# Surrogate-model predictions for real and hypothetical materials (not simulated directly)

When a Si1−xGex (x = 0.625)/Si1−xGex (x = 0.03125) heterostructure, (110) orientation, at the in-plane lattice constant of Si0.75Ge0.25 is calculated with ML-HSE06 with spin–orbit coupling (remark: this method failed a lab check), the conduction band offset of Si0.96875Ge0.03125 with respect to Si0.375Ge0.625 is -0.2 eV. We ran ML-HSE06 with spin–orbit coupling on an AlxGa1−xP (x = 0.625)/Al0.3125Ga0.6875As0.625P0.375 heterostructure, (001) orientation, at the in-plane lattice constant of AlAs (remark: this method failed a lab check) and found that its conduction band offset of Al0.3125Ga0.6875As0.625P0.375 with respect to Al0.625Ga0.375P is 0.4 eV.